Rb2Mg3I8 in C2/m; ML-r2SCAN+rVV10; formation energy per atom -1.34 eV/atom
Lu4Cd3Sb2S12 in P321; ML-r2SCAN+rVV10; formation energy per atom -1.36 eV/atom
Hf4SnGe2C9 in Cmmm; ML-PBEsol; formation energy per atom -0.25 eV/atom
Zr13Pd11Cu2Pb13 in R3; ML-r2SCAN; formation energy per atom -0.51 eV/atom
C12H20ClN5 in P-1; ML-r2SCAN+rVV10; formation energy per atom -0.13 eV/atom
Pb2Sb2Au3Se2 in P-3m1; ML-HSE06+D3; formation energy per atom -0.19 eV/atom
RaCuTe2O5 in P21/c; ML-r2SCAN+U; formation energy per atom -1.54 eV/atom
Sc28Zn4Cu7Ag2 in C2/m; ML-r2SCAN; formation energy per atom -0.17 eV/atom